crystal, symmetry, system, method, specific surface energy [J m⁻²]
hexagonal thulium tantalum silicide (TmTaSi3), P6_3/mmc, (11-20) slab, ML-r2SCAN meta-GGA, 1.57